Approximate values from a learned model for real and hypothetical materials (not simulated directly):

[ML-r2SCAN+rVV10] CuSe2(010)/As2Te3(001) (remark: this method failed a lab check): work of separation = 0.3 J m-2